Estimates, from a fitted model

Columns: ML-estimated electrical resistivity [microhm-centimetres]; ML-estimated enthalpy of formation ΔH_f [eV/atom]
HfTa2: 51, -0.05
EuFeNiAs2: 169, -0.72
CeSiAs: 186, -1.0
YGe2 [P6/mmm, #191]: 58, -0.64
TbNi2P2C: 84, -0.77
Ti3RhSe6: 319, -1.1
V5GeTl2: 202, -0.07
Zr0.85Hf0.15GeTe: 60, -0.9
Ni3As: 64, -0.32
SrNa: 20.9, -0.02
Li3Si5Co9: 17.5, -0.41
VGeCo2: 100, -0.32
Pt0.3Ni0.7: 8.6, -0.09
EuAl6: 72, -0.25
Mn1.8Sn0.2Sb: 367, -0.17
CrFe0.95Ni0.05Ge: 306, -0.14
Co(FeB)2: 63, -0.28
Sr3Pd23Si11: 54, -0.74
CeIrTe5: 154, -0.73
Pr3CuN: 87, -0.67
BaCo2Ge9 [P6/mmm, #191]: 78, -0.24
MoSb2: 136, -0.09
BaPt6: 30.5, -0.36
TbDyAs2: 68, -1.6